Surrogate-model predictions

[ML-estimated HSE06] alpha-Al2O3, single Zn atom replacing Al in the first coordination shell of a single As atom replacing Al (remark: shallow levels aren't counted): ε(+1/-1) above the valence band maximum = 4.33 eV